Surrogate-model predictions

cubic boron nitride, defect pair of arsenic on the nitrogen site and sulfur on the nitrogen site (As(N)–S(N))
functional: ML-predicted HSE06
remark: shallow levels aren't counted
(+2/+1) double donor level above the valence band: 0.35 eV